ordered Zr0.5Ti0.5RhSb (space group Pm)
functional: ML-r²SCAN with spin–orbit coupling
conduction spin splitting coefficient α: 0.069 eV Å

RhSi3 (space group Cmcm)
functional: ML-r²SCAN
permittivity at 633 nm (ε2): 19

Ba4LuTaMn2O12 (space group Pnma)
functional: ML-r²SCAN+U
lead of parallel spins over the best other order: -12 meV per magnetic atom

Sr3CoAg3Au (space group C2/m)
functional: ML-r²SCAN
states at Fermi level with spin-orbit coupling: 0.45 per eV per atom

AgAuF4(100) [I4/mcm] deposited on InGa3N4(010) [Cm] [wurtzite (11-20)]
functional: ML-r²SCAN+rVV10
interface dipole: 1.1 eV

YF3 (space group Pnma), at 300 K
functional: ML-r²SCAN
lattice thermal diffusivity: 1.7 mm²/s

Sr9Si3N2 (space group P-3m1)
functional: ML-r²SCAN
states at Fermi level with spin-orbit coupling: 0.42 per eV per atom

Ca2NbNi (space group Amm2)
functional: ML-r²SCAN
remark: probably metallic, and in good metals electrons carry most of the heat
minimum lattice thermal conductivity: 0.59 W/(m K)

Ti18H14N4O2 (space group P-1)
functional: ML-r²SCAN+rVV10
bulk over shear modulus: 2.0

BaAg2CdF6 (space group C2/m)
functional: ML-r²SCAN with spin–orbit coupling
conduction spin splitting coefficient α: 0.000 eV Å

ordered Cd0.5Zn0.5Se (space group P-4m2), point defect Li_{Zn}, in the growth that favours it most
functional: ML-r²SCAN+rVV10 with HSE06 band edges
remark: further charges may be stable
formation energy with Fermi level at valence band top (charge 0): 1.0 eV

LaScBaIr2 (space group I-4m2)
functional: ML-r²SCAN
interband ε2 (1.5 eV): 20

LaTiSbO6 (space group P312)
functional: ML-r²SCAN
electron density of states mass: 1.5 m_e

PbGe2O5 (space group Pmmn)
functional: ML-r²SCANh
volume: 13 Å³/atom

KYb2F7 (space group C2)
functional: ML-r²SCAN
longitudinal sound speed: 4.5 km/s

C4H10N3Sr5P (space group P-1)
functional: ML-r²SCAN
r2SCAN gap without the coupling: 2.2 eV

Ba2YZn4Ga3 (space group P-4m2)
functional: ML-r²SCAN
interband ε2 (1 eV): 28

Mg16ZnSn3Au4 (space group Pmm2)
functional: ML-r²SCAN
reflectance (633 nm): 64 %

Al0.77B0.14Y0.09O1.5 glass
functional: ML-r²SCAN with HSE06's shift
remark: a learned potential made the glass; this method failed a lab check
refractive index at 633 nm: 1.68

VNiGa2 (space group Fm-3m)
functional: ML-r²SCAN
largest atomic moment: 2.1 μB

Cs2KTlCl6 (space group Fm-3m)
functional: ML-r²SCAN+rVV10
magnetic moment: 0.00 μB/atom

Sc2C(0001) [P-3m1] on La4Ti3O12(10-14) [R-3]
functional: ML-r²SCAN+rVV10 with HSE06 band edges
remark: this method failed a lab check
hole barrier: 4.1 eV

Zr2Pt2GaBi (space group I-42d)
functional: ML-r²SCAN
electron density of states mass: 1.7 m_e

AuVO4 (space group C2/c), at 300 K
functional: ML-r²SCAN
frequency below which heat is carried (50%): 44 cm-1